Estimates for ideal, clean interfaces

| formula | functional | ideal work of separation (W$_{sep}$) [J/m^2] |
|---|---|---|
| TiRu(110)/Sc$_{3}$InN(100) interface | ML-estimated r2SCAN+rVV10 | 3.65 |
| TiSi$_{2}$(021) (Cmcm)/SrPd$_{2}$(110) interface | ML-estimated r2SCAN+rVV10 | 3.16 |
| TiAl(101)/Ca(100) interface | ML-estimated r2SCAN+rVV10 | 1.76 |
| CoSi(110)/AlTi$_{4}$N$_{3}$(0001) interface | ML-estimated r2SCAN+rVV10 | 4.34 |
| W$_{2}$B(101)/Mo$_{5}$Si$_{3}$(101) interface | ML-estimated r2SCAN+rVV10 | 4.89 |
| P42/mnm SnO2(110) on R-3m RbHoS2(11-20) | ML-estimated r2SCAN+rVV10 | 0.97 |
| AgBr(100)/Ba$_{2}$ZrO$_{4}$(001) interface | ML-estimated r2SCAN+rVV10 | 0.89 |
| TaAs(101)/LaPd$_{3}$(111) interface | ML-estimated r2SCAN+rVV10 | 2.32 |
| I4/mmm TiAl3(112) on Pm-3n Nb3Au(110) | ML-estimated r2SCAN+rVV10 | 3.65 |
| LaNi$_{2}$(110)/V$_{3}$Sb(100) interface | ML-estimated r2SCAN+rVV10 | 3.11 |
| TiNb$_{3}$O$_{6}$(10$\bar{1}$1)/Sc$_{2}$Se$_{3}$(001) interface | ML-estimated r2SCAN+rVV10 | 1.17 |
| P63/mmc Re(10-10) on Fdd2 Y3Ge5(010) | ML-estimated r2SCAN+rVV10 | 3.31 |